Estimates for ideal, clean interfaces

ML-r2SCAN+rVV10 gives CdCN2(11-20) [R-3m] with an Ir(100) [Fm-3m] overlayer (remark: this method failed a lab check: work of separation) a work of separation of 1.72 J m⁻².
ML-r2SCAN+rVV10 predicts that I4/mmm SrGa4(101) on Fd-3m ScNi2(110) has a work of separation of 3.1 J m⁻².
ML-r2SCAN+rVV10 predicts that SrMg(111) [Pm-3m] with a Hf3Al3C5(0001) [P6_3/mmc] overlayer has a work of separation of 2.15 J m⁻².
ML-r2SCAN+rVV10 predicts that ScNi2(111) [Fd-3m] with an AuSn(0001) [P6_3/mmc] overlayer has a work of separation of 3.08 J m⁻².